Ca2Sc5NbO12 (Pbam), temperature: 300 by ML-r²SCAN -> isotopically pure average lattice thermal conductivity at 300 K (r2SCAN, BTE) 3.3 W/(m·K)